According to ML-r2SCAN+rVV10, BL TaPd2Te3 (remark: this method failed a lab check) has a work of separation W_sep of 0.367 J/m2.
According to ML-r2SCAN+rVV10 and PBEsol+U, HoPS4 (C2/m, No. 12) has an ε_inf of 5.31.
According to an ML model of the study of a defect (r2SCAN+rVV10, against HSE06's band edges, with one trapped carrier's self-interaction removed), an Ag atom occupying a Zn lattice site (Ag(Zn)) in AlZnAs2PSe4 (P1, No. 1) (remark: further charges may be stable) has an E_form (mid-gap Fermi level, growth conditions favoring the defect) of 0.34 eV.
According to ML-r2SCAN+rVV10, K2Se(111) on hexagonal C(0001) (remark: this method failed a lab check) has a W_sep of 0.25 J/m2.
According to ML-r2SCAN+rVV10 with HSE06 band edges, a Te atom occupying a Sb lattice site (Te(Sb)) in CdAl3Sb5 (C2, No. 5) (remark: further charges may be stable) has a (0/+1) defect level above the top of the valence band of 1.20 eV.
At the ML-DFT-r2SCAN level, Ga on SiGe(110) shows an interface energy E_int of 0.71 J/m2.
According to ML-DFT-r2SCAN, Pa(SO4)2F (I-42d, No. 122) has a m_h of 6.8 m_0.
At the ML-DFT-r2SCAN level, MgSe (P63mc) shows a static dielectric constant κ of 6.7.